compound	method	remark	electron barrier [eV]
niobium(110) (Im3̄m) on BaPdS₂(110) (Cmcm)	ML-r²SCAN+rVV10 with HSE06 band edges	this method failed a lab check	-0.03